Estimates, from a fitted model

# ML-estimated energy of formation [eV per atom]; ML-estimated Debye temperature Θ_D [kelvin]
Eu2IF3 is -3.6, 217
AlF4 is -3.3, 542
Na4TiO5 is -2.2, 486
Y2Hf2Ta is -0.02, 210
Ti0.97Te0.03H1.5 is -0.47, 610
AgYF4 is -3.3, 316
CaWI2Cl2O8 is -1.4, 228
Ti2Au is -0.32, 308
CaAg2S2 is -1.0, 250
Cs2AgErCl6 is -2.2, 169
Cs2NaInBr6 is -1.7, 147
Fe2TiGe is -0.46, 569
RuGe2 is -0.27, 444
BiRh2 is -0.11, 216
Mg4Sc6SO16 is -3.4, 636
NbPd2 is -0.37, 352
Al3B5 is -0.11, 844
Na8SiTe6 is -0.9, 167
RbPtBr3 is -1.0, 120
MnAl0.364N0.546 is -0.61, 519
CeBrO is -3.3, 254
NaBe2BrO2F6 is -2.3, 294
SmFO is -4.2, 395
LaGa2Co3 is -0.39, 370
Ca4OF6 is -4.1, 502
Cu6N1.35P4.05 is -0.02, 313
HgTi2O5 is -2.6, 378
Mn3Nb2Fe2O14 is -2.1, 577
NdO12Pt3Sr4 is -2.1, 344
NaGa2 is -0.16, 267
Hf4Ge6Ir7 is -0.8, 295
Ta0.94Nb0.06O0.89P is -1.8, 414